Approximate values from a learned model for materials that may not exist (not calculations).

According to ML-r2SCAN+U, double perovskite LiLa2MoO6 has a predicted volumetric deformation potential of the energy gap of 1.26 eV. At the ML-r2SCAN+U+rVV10 level, francium iron chloride (Fr3Fe2Cl9) (P-3m1, No. 164) shows a predicted volumetric deformation potential of the energy gap of 0.79 eV. At the ML-r2SCAN+U level, niobium vanadium molybdenum oxide (NbVMoO6) (C2/c, No. 15) shows a predicted volumetric deformation potential of the energy gap of 1.84 eV. At the ML-r2SCAN level, calcium dialuminate (Pmn2_1, No. 31) shows a predicted volumetric deformation potential of the energy gap of -2.64 eV. At the ML-r2SCAN level, the Mg-Zr-Ir-In compound MgZrIrIn (F-43m, No. 216) shows a predicted volumetric deformation potential of the energy gap of -1.93 eV. At the ML-r2SCAN+U level, lanthanum manganese molybdenum oxide (La2MnMoO6) (P-1, No. 2) shows a predicted volumetric deformation potential of the energy gap of 2.87 eV. According to ML-r2SCAN+rVV10, Ge10H18N2SnO8 (P2_1/c, No. 14) has a predicted volumetric deformation potential of the energy gap of 1.63 eV. At the ML-r2SCAN+rVV10 level, RbLi2Cu2Te8As2P (P-1, No. 2) shows a predicted volumetric deformation potential of the energy gap of 1.23 eV. According to ML-r2SCAN, silver chromium zinc fluoride (AgCrZnF6) (C2/c, No. 15) has a predicted volumetric deformation potential of the energy gap of 3.26 eV. According to ML-r2SCAN, cesium tetrafluoroaurate (C2/c, No. 15) has a predicted volumetric deformation potential of the energy gap of 0.66 eV. According to ML-r2SCAN+U, magnesium vanadium oxide (Mg4VO5) (C2/m, No. 12) has a predicted volumetric deformation potential of the energy gap of -6.74 eV. According to ML-r2SCAN+rVV10, BaLaTe2F (P4/mmm) has a predicted volumetric deformation potential of the energy gap of 1.87 eV.